1. tetragonal GaGeNbO6 (space group No. 82): ML-r2SCAN+U orientation-averaged linear expansion coefficient α(300 K) 4.7 ×10⁻⁶ K⁻¹
2. cubic ZrCoSb (space group No. 216): ML-r2SCAN, quasi-harmonic to first order mean linear thermal expansion coefficient at 300 K from r2SCAN 7.9 ×10⁻⁶ K⁻¹
3. Nb2V4C2N (space group P3m1): ML-r²SCAN orientation-averaged linear expansion coefficient α(300 K) 5.6 ×10⁻⁶ K⁻¹
4. Fe4Zn9 (space group I-43m): ML-r2SCAN, quasi-harmonic to first order mean linear thermal expansion coefficient at 300 K from r2SCAN 16.7 ×10⁻⁶ K⁻¹
5. tetragonal AlO2 (space group No. 92): ML-r2SCAN, quasi-harmonic to first order mean linear thermal expansion coefficient at 300 K from r2SCAN 2.3 ×10⁻⁶ K⁻¹
6. monoclinic Bi2ZnSnO8 (space group No. 15): ML-r2SCAN, quasi-harmonic to first order mean linear thermal expansion coefficient at 300 K from r2SCAN 6.9 ×10⁻⁶ K⁻¹
7. trigonal Nd2Y3NiBi2B14 (space group No. 164): ML-r2SCAN, quasi-harmonic to first order mean linear thermal expansion coefficient at 300 K from r2SCAN 8.0 ×10⁻⁶ K⁻¹
8. CsLi5Y2Zn2S8 (space group P1): ML-r2SCAN+rVV10, quasi-harmonic to first order mean linear thermal expansion coefficient at 300 K from r2SCAN 17.0 ×10⁻⁶ K⁻¹
9. cubic Ir3Cu3Ge2 (space group No. 220): ML-r2SCAN, quasi-harmonic to first order mean linear thermal expansion coefficient at 300 K from r2SCAN 10.4 ×10⁻⁶ K⁻¹
10. monoclinic Ba4P25O40 (space group No. 10): ML-r2SCAN, quasi-harmonic to first order mean linear thermal expansion coefficient at 300 K from r2SCAN 12.7 ×10⁻⁶ K⁻¹
11. monoclinic Sr2Al2Si (space group No. 12): ML-r2SCAN, quasi-harmonic to first order mean linear thermal expansion coefficient at 300 K from r2SCAN 14.4 ×10⁻⁶ K⁻¹
12. monoclinic Zr3Ga4Cu2PdAu2 (space group No. 8): ML-r2SCAN, quasi-harmonic to first order mean linear thermal expansion coefficient at 300 K from r2SCAN 11.2 ×10⁻⁶ K⁻¹
13. monoclinic Sr3EuPO6 (space group No. 12): ML-r2SCAN, quasi-harmonic to first order mean linear thermal expansion coefficient at 300 K from r2SCAN 13.2 ×10⁻⁶ K⁻¹
14. cubic YRh3Si (space group No. 221): ML-r²SCAN orientation-averaged linear expansion coefficient α(300 K) 9.0 ×10⁻⁶ K⁻¹
15. Ni2ZrIn (space group I4/mmm): ML-r2SCAN, quasi-harmonic to first order mean linear thermal expansion coefficient at 300 K from r2SCAN 12.0 ×10⁻⁶ K⁻¹
16. monoclinic Ti10B7 (space group No. 12): ML-r2SCAN, quasi-harmonic to first order mean linear thermal expansion coefficient at 300 K from r2SCAN 6.2 ×10⁻⁶ K⁻¹
17. triclinic H23C19N21O9 (space group No. 2): ML-r2SCAN, quasi-harmonic to first order mean linear thermal expansion coefficient at 300 K from r2SCAN 22.8 ×10⁻⁶ K⁻¹
18. hexagonal MoO (molybdenum monoxide) (space group No. 187): ML-r2SCAN, quasi-harmonic to first order mean linear thermal expansion coefficient at 300 K from r2SCAN 6.3 ×10⁻⁶ K⁻¹
19. Sr2Ti3O8 (space group Cmmm): ML-r2SCAN, quasi-harmonic to first order mean linear thermal expansion coefficient at 300 K from r2SCAN 12.6 ×10⁻⁶ K⁻¹
20. fergusonite-type neodymium tantalate: ML-r2SCAN, quasi-harmonic to first order mean linear thermal expansion coefficient at 300 K from r2SCAN 10.0 ×10⁻⁶ K⁻¹
21. hexagonal LaMg (space group No. 176): ML-r²SCAN orientation-averaged linear expansion coefficient α(300 K) 14.7 ×10⁻⁶ K⁻¹
22. Sr2Ca6Pr3Cd4Pd20 (space group Pm): ML-r2SCAN, quasi-harmonic to first order mean linear thermal expansion coefficient at 300 K from r2SCAN 14.1 ×10⁻⁶ K⁻¹
23. ZrTi4ReBi2S8 (space group Cmmm): ML-r2SCAN+rVV10 orientation-averaged linear expansion coefficient α(300 K) 10.3 ×10⁻⁶ K⁻¹
24. BaLuAlO4 (space group P1): ML-r²SCAN orientation-averaged linear expansion coefficient α(300 K) 8.8 ×10⁻⁶ K⁻¹